Estimates for ideal, clean interfaces

* Co(0001) on B-ended NbB2(0001) (aluminium diboride structure): surrogate r2SCAN+rVV10 (remark: this method has passed no lab check, and failed one on pairs that react) work of separation (WoS) 4.7 J/m^2
* Al(111) in contact with YPO4(100): surrogate r2SCAN+rVV10 (remark: this method failed a lab check: a work of adhesion's change between two substrates) work of separation (WoS) 0.6 J/m^2
* MgI2(0001) on top of ThCl4(101): surrogate r2SCAN+rVV10 work of interfacial separation 0.17 J/m^2
* Co2MnGe(110) on top of Ba2MgWO6(111): surrogate r2SCAN+rVV10 (remark: this method failed a lab check: work of separation) work of interfacial separation 1.16 J/m^2
* P6/mmm ScB2(10-11) on P6322 BaAl2O4(0001): surrogate r2SCAN+rVV10 (remark: this method failed a lab check: work of separation) work of interfacial separation 2.1 J/m^2
* SrZnF4(001) on top of Sb2S3(100): surrogate r2SCAN+rVV10 work of interfacial separation 0.28 J/m^2
* TiAl3(001) on top of ZnGeAs2(110): surrogate r2SCAN+rVV10 (remark: this method failed a lab check: work of separation) work of interfacial separation 2.16 J/m^2
* CoPt(101) on top of BaZnOS(011): surrogate r2SCAN+rVV10 (remark: this method failed a lab check: work of separation) work of interfacial separation 1.27 J/m^2